Estimated by a model fitted to DFT

Formula, Theory, Remark, Work of separation [J/m²]
tetragonal Mo3B2(110)/orthorhombic CaCl2(110), ML-estimated r2SCAN+rVV10, this method failed a lab check: work of separation, 0.72